Surrogate-model predictions

## wurtzite BeO (space group P63mc), H at an interstitial site and one Zr atom in place of a host Be atom side by side
ML-HSE06 results
binding energy associated with Zr_Be(0) + H_i(-1) → Zr_Be–H_i(-1): 1.4 eV

## baddeleyite (ZrO2), Na on Zr's site next to a vacancy of Zr
ML-predicted HSE06 results
binding energy at E_F = mid-gap: -1.08 eV

## ferroelectric orthorhombic HfO2, substitutional N on the O site directly beside Te substituting for O
ML-estimated HSE06 results
binding energy of the neutral pair: 0.66 eV

## quartz-type GeO2, H_i defect directly beside S occupying one O site
ML-HSE06 results
binding energy (positive if they attract) (Fermi level at the conduction band's bottom): 0.6 eV

## diamond-cubic Ge (space group Fd-3m), Te at a site normally held by Ge and Be occupying one Ge site side by side
estimated HSE06 results
binding energy (positive if they attract) (between neutral defects): 2.85 eV

## wurtzite AlN, nearest-neighbour configuration of Mo on the Al sublattice and one Ga atom in place of a host N atom
ML-estimated HSE06 results
binding energy when E_F lies at the conduction band's bottom: 0.78 eV

## cubic Y2O3, 1NN complex of one Be atom in place of a host Y atom with a single K atom replacing Y
ML-HSE06 results
energy released by the reaction Be_Y(+1) + K_Y(0) → Be_Y–K_Y(+1): 1.74 eV

## SiGe, ordered as zinc blende (the real alloy is random), F_Ge-K_i complex
ML-estimated HSE06 results
binding energy (positive if they attract) (F_Ge(+1) + K_i(+1) → F_Ge–K_i(+2)): 0.59 eV

## Si, complex of substitutional Sb and interstitial vanadium
ML-HSE06 hybrid DFT results
binding energy Eb (positive means attraction) for p-type limit, EF = Ev: -0.63 eV

## zinc-blende ZnSe, complex of substitutional N on the Se sublattice and a Sc_Zn substitution
ML-predicted HSE06 results
binding energy (attraction positive) for N_Se(-1) + Sc_Zn(+1) → N_Se–Sc_Zn(0): 0.77 eV

## 4H-SiC, As on Si's site next to Sn on C's site
ML-estimated HSE06 results
charge-conserving binding energy for As_Si(+1) + Sn_C(+1) → As_Si–Sn_C(+2): -0.27 eV

## rock-salt MgO, Na_Mg-Sn_Mg pair
ML-predicted HSE06 results
binding energy (positive if they attract) (Na_Mg(-1) + Sn_Mg(+2) → Na_Mg–Sn_Mg(+1)): 0.89 eV

## α-quartz SiO2 (space group P3221), Lu_Si substitution next to an extra, interstitial Na atom
surrogate HSE06 results
binding energy associated with Lu_Si(-1) + Na_i(-1) → Lu_Si–Na_i(-2): 0.15 eV

## β-Si3N4, nearest-neighbour pair of the In_Si substitutional defect and the Mn_Si substitutional defect
estimated HSE06 results
charge-conserving binding energy for In_Si(-1) + Mn_Si(-1) → In_Si–Mn_Si(-2): -0.47 eV

## CuAu-type InGaAs2, first-neighbour pair formed by the Li-on-Ga substitution and the Sn_Ga substitutional defect, an ordered alloy
surrogate HSE06 results
equilibrium binding energy at the valence band's top: 0.32 eV

## wurtzite GaN, Re-on-Ga substitution next to La occupying one Ga site
ML-predicted HSE06 results
binding energy (positive if they attract) (between neutral defects): 0.32 eV